Predictions of a model fitted to DFT (not simulated directly).

beta-nickel niobate
functional: ML-PBEsol+U
static dielectric constant κ: 33.4

NdAm2In3O9 (P-4)
functional: ML-r2SCAN
static dielectric constant κ: 20.6